Estimates for ideal, clean interfaces

| Compound | Functional | Remark | Work of separation [J/m²] |
|---|---|---|---|
| Fd-3m Bi2Ru2O7(111) on R-3m TlBiS2(0001) | surrogate r²SCAN+rVV10 | this method failed a lab check: work of separation | 0.4 |
| C2/m CuAl(10-1) on I41/amd Sn(110) | surrogate r²SCAN+rVV10 | - | 1.8 |
| trigonal titanium ditelluride (0001) grown on hexagonal aluminum diboride (0001) | surrogate r²SCAN+rVV10 | - | 0.6 |
| CuZn(110) on TiAl-ended Ti3AlC(001) (antiperovskite structure) | surrogate r²SCAN+rVV10 | this method has passed no lab check, and failed one on pairs that react | 2.7 |
| Pnma Cr3C(010) on I4/mmm In(101) | surrogate r²SCAN+rVV10 | - | 3.2 |
| cubic Nb3Pt(111) grown on tetragonal Mn2Au(110) | surrogate r²SCAN+rVV10 | - | 3.2 |
| tetragonal tin(IV) fluoride (001) grown on cubic rubidium fluoride (100) | surrogate r²SCAN+rVV10 | - | 0.2 |
| hexagonal beryllium oxide (11-20) grown on cubic ScAuSn(110) | surrogate r²SCAN+rVV10 | - | 0.6 |
| monoclinic tantalum diantimonide (20-1) grown on orthorhombic Cu2SnTe3(010) | surrogate r²SCAN+rVV10 | - | 0.6 |
| cubic rubidium calcium fluoride (100) grown on cubic potassium hexachlorostannate (100) | surrogate r²SCAN+rVV10 | - | 0.3 |
| P63/mmc Co(10-11) on I4/mmm Sr4P2O(101) | surrogate r²SCAN+rVV10 | this method failed a lab check: work of separation | 1.8 |
| L12 trinickel silicide (100) grown on monoclinic tantalum diarsenide (20-1) | surrogate r²SCAN+rVV10 | - | 3.6 |